Estimates, from a fitted model

For each compound: ML-estimated band-gap energy [electron volts]; ML-estimated bulk modulus K [gigapascals]
Rb2CoO2 2.37 33.6
In1.96Cr0.04O3 3.19 183
BaCu2Sn0.8Ge0.2S4 2.06 57
Zn0.86In0.14P0.1S0.9 2.65 70
Be3Ga2Si6O18 8.19 173
La2EuSe4 1.44 64
Gd6Y2MnO13 4.18 144
Rb6Pb0.05Cu0.95W2O10 2.43 38.6
PrLuTe3 0.78 51
MgSiAg2Se0.4S3.6 3.04 60
NdScTe3 (No. 62) 0.47 52
GaAs0.98Bi0.02 1.22 73
Eu2.4Sr0.6In2P4 0.51 55
Ga0.7Hg0.1Sb0.9Te0.3 0.63 43.9
Co2S3O8 (No. 186) 4.04 37.7
CsZr2Mn3O6 (No. 15) 2.37 102
CaW0.38Mo0.62O4 (No. 88) 4.35 81
Zr0.75C2.25N4 3.41 41.3
SrGa2GeS6 3.24 43.6
Na0.2Ag0.8Ce5C2I10 1.89 23.7
BaSbBrO2 3.49 38.5
Cs2AgBi0.83Sb0.17Br6 (Fm-3m) 2.13 23.7
Ba3V2ZnO9 3.17 93
Cs4CuBi2Cl12 2.06 15.8